{"compound": "Rb2AgLuI6", "space_group": "P21/c", "method": "ML-HSE06", "high-frequency dielectric constant ε∞": 3.74}
{"compound": "Ga3Al3CaO10", "space_group": "C2, No. 5", "method": "ML-HSE06", "high-frequency dielectric constant ε∞": 2.85}
{"compound": "LuYO3", "space_group": "Pnma, No. 62", "method": "ML-r2SCAN", "high-frequency dielectric constant ε∞": 4.13}
{"compound": "Al8Bi22AgYO48", "space_group": "Pm, No. 6", "method": "ML-r2SCAN", "high-frequency dielectric constant ε∞": 5.86}
{"compound": "Pb2Mo3Ni2Ca4BaO18", "space_group": "R3m, No. 160", "method": "ML-HSE06, on the structure from r2SCAN+U", "high-frequency dielectric constant ε∞": 4.59}
{"compound": "K2Zn(SO4)2·6H2O", "space_group": "P21/c", "method": "ML-HSE06", "high-frequency dielectric constant ε∞": 2.21}
{"compound": "Cu2CaO4", "space_group": "I41/a, No. 88", "method": "ML-HSE06", "high-frequency dielectric constant ε∞": 6.36}
{"compound": "RhCr3S6", "space_group": "R-3, No. 148", "method": "ML-r2SCAN", "electronic part of the relative permittivity at the r²SCAN level": 14.9}
{"compound": "MgInBr3", "space_group": "Pnma", "method": "ML-r2SCAN", "electronic part of the relative permittivity at the r²SCAN level": 4.52}
{"compound": "MgTeO4", "space_group": "Pnc2, No. 30", "method": "ML-HSE06, on the structure from r2SCAN", "high-frequency dielectric constant ε∞": 3.53}
{"compound": "LuSmSr2O5", "space_group": "P63/mmc, No. 194", "method": "ML-r2SCAN", "high-frequency dielectric constant ε∞": 3.70}
{"compound": "Mg2HfO4", "space_group": "Pnma", "method": "ML-r2SCAN0", "high-frequency dielectric constant ε∞": 3.19}
{"compound": "LiMgBeSi2B11", "space_group": "Cmc21", "method": "ML-HSE06", "high-frequency dielectric constant ε∞": 8.4}
{"compound": "Cr2BaTe4", "space_group": "Pmmn, No. 59", "method": "ML-HSE06", "high-frequency dielectric constant ε∞": 9.8}
{"compound": "Sc2CdGeN4", "space_group": "P-1, No. 2", "method": "ML-r2SCAN", "electronic part of the relative permittivity at the r²SCAN level": 6.79}
{"compound": "PtCa8Ge15O40", "space_group": "Cm, No. 8", "method": "ML-r2SCAN", "electronic part of the relative permittivity at the r²SCAN level": 3.79}
{"compound": "C8H20N6O4S2", "space_group": "Iba2", "method": "ML-r2SCAN", "electronic part of the relative permittivity at the r²SCAN level": 2.71}
{"compound": "MnInP2O8", "space_group": "P-1, No. 2", "method": "ML-HSE06", "high-frequency dielectric constant ε∞": 3.23}
{"compound": "SnZr10Ca2O24", "space_group": "P-1, No. 2", "method": "ML-HSE06, on the structure from r2SCANh", "ion-clamped dielectric constant from the HSE06 hybrid functional": 4.18}
{"compound": "MgGa2O4 (magnesium gallate)", "space_group": "R3m, No. 160", "method": "ML-r2SCAN", "high-frequency dielectric constant ε∞": 3.54}
{"compound": "BaThO3", "space_group": "Pnma", "method": "ML-HSE06, on the structure from r2SCAN+U", "high-frequency dielectric constant ε∞": 3.90}
{"compound": "BaO (barium oxide)", "space_group": "I41md, No. 109", "method": "ML-r2SCAN", "electronic part of the relative permittivity at the r²SCAN level": 4.08}
{"compound": "Sr2Al2InHO7", "space_group": "Cm", "method": "ML-HSE06", "high-frequency dielectric constant ε∞": 3.09}
{"compound": "WCoBa2O6", "space_group": "I4/mmm, No. 139", "method": "ML-r2SCAN+U and HSE06", "high-frequency dielectric constant ε∞": 4.56}